Estimates for ideal, clean interfaces

## Ni3P(110) on top of FeAs2(101)
estimated r2SCAN+rVV10 results
remark: this method failed a lab check: work of separation
W_sep: 2.2 J/m^2

## R-3m Y2C(10-14) on Cmce CoGe2(110)
estimated r2SCAN+rVV10 results
W_sep: 2.6 J/m^2

## TiN(001) on OsB2(110) (ruthenium diboride structure)
estimated r2SCAN+rVV10 results
remark: this method has passed no lab check, and failed one on pairs that react
W_sep: 2.1 J/m^2

## A15 W(110) on top of Ru2Si(010)
estimated r2SCAN+rVV10 results
W_sep: 5.5 J/m^2

## MgBe2N2(10-11) on top of ZrSe3(001)
estimated r2SCAN+rVV10 results
W_sep: 0.6 J/m^2

## Cu(111) on top of Pd3Sn(100)
estimated r2SCAN+rVV10 results
W_sep: 3.5 J/m^2

## AlAs(100) on top of ZnAl2Se4(001)
estimated r2SCAN+rVV10 results
W_sep: 2.1 J/m^2

## SrTiN2(001) on top of AgScSe2(10-14)
estimated r2SCAN+rVV10 results
W_sep: 1 J/m^2

## Pm-3m ScAl3(100) on I-42d ZnSnP2(100)
estimated r2SCAN+rVV10 results
remark: this method failed a lab check: work of separation
W_sep: 1.5 J/m^2

## YGa2(10-11) on top of V2GaC(0001)
estimated r2SCAN+rVV10 results
W_sep: 3.5 J/m^2

## VH2(110) on top of NaF(100)
estimated r2SCAN+rVV10 results
remark: this method failed a lab check: work of separation
W_sep: 0.5 J/m^2

## ZnCN2(100) on top of CaS(100)
estimated r2SCAN+rVV10 results
W_sep: 0.6 J/m^2

## ZrSi2(001) on top of HfSe3(001)
estimated r2SCAN+rVV10 results
remark: this method failed a lab check: work of separation
W_sep: 0.8 J/m^2

## TiSi2(010) (Cmcm) on top of Zr2Se(110)
estimated r2SCAN+rVV10 results
W_sep: 3.7 J/m^2

## NbIr(100) on top of Pd(110)
estimated r2SCAN+rVV10 results
W_sep: 6.3 J/m^2

## Pm-3m ThRh3(100) on I4/m Ti4O5(100)
estimated r2SCAN+rVV10 results
W_sep: 4.2 J/m^2

## Pmn21 WTe2(001) on Pmmn Ag3Sn(100)
estimated r2SCAN+rVV10 results
W_sep: 0.6 J/m^2

## BaTiF6(11-20) on top of rhombohedral Ga2O3(0001)
estimated r2SCAN+rVV10 results
W_sep: 0.5 J/m^2

## Fm-3m Ir(111) on P-31c Ti6O(10-10)
estimated r2SCAN+rVV10 results
W_sep: 5.7 J/m^2

## P6/mmm NbB2(0001) on I4/mmm Pt2Si(100)
estimated r2SCAN+rVV10 results
W_sep: 4.7 J/m^2

## Nd2O2Se(0001) on top of AlAs(110)
estimated r2SCAN+rVV10 results
W_sep: 0.8 J/m^2

## MgAl2O4(100) on top of Cs2O(10-14)
estimated r2SCAN+rVV10 results
W_sep: 1.3 J/m^2

## Sr(10-10) on top of Fe2B(101)
estimated r2SCAN+rVV10 results
W_sep: 2 J/m^2

## Fm-3m Rb2O(111) on Fm-3m GeTe(110)
estimated r2SCAN+rVV10 results
W_sep: 0.4 J/m^2